Formula & Symmetry & Method & Result \\
\hline
Mg3CaMnO6 & R-3c, No. 167 & ML-r2SCAN meta-GGA & predicted ∂Eg/∂(ln V) -3.44 eV \\
CsInHfBr6 & F-43m, No. 216 & ML-r2SCAN with spin–orbit coupling & spin-splitting strength α in the conduction band 0.1193 eV Å \\
rhombohedral NiBr2(0001)/monoclinic La2Si2O7(011) interface & - & ML-r2SCAN+rVV10 & d_min (film–substrate) 3.23 Å \\
LiZn2HgSe4 & I-42m & ML-r2SCAN meta-GGA & universal elastic anisotropy (AU) 1.19 \\